Surrogate-model predictions

We ran estimated r2SCAN+rVV10 on P42/mnm GeO2(100) on P4/nmm BaZrN2(001) and found that its work of separation is 1 J/m². We ran estimated r2SCAN+rVV10 on the R-3m PtCoO2 (01-12)/P6_3/mmc BN (0001) interface (remark: this method failed a lab check: work of separation) and found that its work of separation is 0.4 J/m². We ran estimated r2SCAN+rVV10 on the Fm-3m NbC (100)/I4/mmm Sr4As2O (101) interface (remark: this method failed a lab check: work of separation) and found that its work of separation is 0.8 J/m². We ran estimated r2SCAN+rVV10 on P63/mmc ZrNi3(0001) on P6/mmm SrPd5(11-21) and found that its work of separation is 3.4 J/m². We ran estimated r2SCAN+rVV10 on the Pm-3n Nb3Sn (110)/Pm-3m TiIr3 (110) interface and found that its work of separation is 6.1 J/m². When Sb (0001) deposited on NbO (110) is calculated with estimated r2SCAN+rVV10 (remark: this method has passed no lab check, and failed one on pairs that react), the work of separation is 1.8 J/m². We ran estimated r2SCAN+rVV10 on the Pnma NaMgF3 (001)/F-43m CdSe (110) interface and found that its work of separation is 0.3 J/m². When the Fm-3m Co2FeAl (110)/I4/mmm Y2BiO2 (101) interface is calculated with estimated r2SCAN+rVV10, the work of separation is 1.6 J/m². We ran estimated r2SCAN+rVV10 on the P-4m2 Ga2AsP (100) [zincblende (110)]/Cmcm Sr3Sn2O7 (100) interface and found that its work of separation is 0.6 J/m². We ran estimated r2SCAN+rVV10 on the Cmcm VB (010)/Pm-3m LaMg (100) interface and found that its work of separation is 2.8 J/m². We ran estimated r2SCAN+rVV10 on the I4_1md TaAs (001)/Fd-3m Y2Ti2O7 (110) interface (remark: this method failed a lab check: work of separation) and found that its work of separation is 1.7 J/m². We ran estimated r2SCAN+rVV10 on the I4_1/amd WB (001)/P4/mmm TiAlN2 (001) [rock salt (100)] interface and found that its work of separation is 2.8 J/m².